Predictions of a model fitted to DFT for materials that may not exist (not first-principles results)

AuIr (P-3m1, No. 164), pair of Au_Ir and Ir_Au antisite defects, charge: 0 by ML-r2SCAN => energy to exchange two nearby atoms 0.41 eV
crystalline W3ZrC4/a-Al2O3 interface by ML-r2SCAN (remark: a learned potential made the glass; this method failed a lab check) => effective work function 3.97 eV
Ni2SbAs2Pd (P63/mmc, No. 194), (10-10) surface plane by ML-r2SCAN => surface energy 0.82 J/m²
Ru (10-10)/h-BN monolayer junction by ML-r²SCAN+rVV10 => unrelaxed work of separation 0.74 J/m²